a-La<sub>0.28</sub>Ti<sub>0.25</sub>Pb<sub>0.23</sub>Ga<sub>0.24</sub>O<sub>1.51</sub>
functional: ML-r²SCAN
remark: a learned potential made the glass
zero-frequency dielectric constant: 20.8